Values estimated by a neural network for real and hypothetical materials (not simulated directly)

AmCu$_2$RhSO$_7$ (space group Pmm2, no. 25) | ML-r²SCAN+U | maximum plasma frequency 0.65 eV
SrLaAu$_4$ (space group Immm, no. 71) | ML-r²SCAN | maximum plasma frequency 4.79 eV
Sr$_2$IrC$_2$ (space group P$\bar{3}$m1, no. 164) | ML-r²SCAN | maximum plasma frequency 4.50 eV
YNb$_3$C$_3$ (space group Cm, no. 8) | ML-r²SCAN | maximum plasma frequency 3.26 eV
MgPd$_2$Si$_2$ (space group Fmmm, no. 69) | ML-r²SCAN | maximum plasma frequency 5.67 eV
SrAgGe$_2$ (space group Pnma, no. 62) | ML-r²SCAN | maximum plasma frequency 4.07 eV
Pt2SnO (space group Cmcm) | ML-r²SCAN | maximum plasma frequency 4.57 eV
Ca$_8$Au$_2$Al (space group Imm2, no. 44) | ML-r²SCAN | maximum plasma frequency 2.56 eV
BaMg$_2$Au$_4$Zn (space group R$\bar{3}$m, no. 166) | ML-r²SCAN | maximum plasma frequency 5.45 eV
Ag8GeP2 (space group Pmmm) | ML-r²SCAN | maximum plasma frequency 5.29 eV
LaCu$_6$Al$_5$ (space group Fddd, no. 70) | ML-r²SCAN | maximum plasma frequency 3.79 eV
Sr$_3$Pd$_3$Zn (space group C2/m, no. 12) | ML-r²SCAN | maximum plasma frequency 3.26 eV